At the ML-DFT-r2SCAN level, Mg6GaAu (P4/mmm) shows an imaginary part of the dielectric constant due to interband transitions at 3 eV of 6.64.
According to ML-DFT-r2SCAN, MgNb2Ru3 (P-3m1) has an imaginary part of the dielectric constant due to interband transitions at 3 eV of 31.0.